Q: What does ML-r2SCAN+rVV10 with HSE06 band edges give for Cd(0001) on top of BaO(110)?
A: The electron Schottky barrier is 0.68 eV.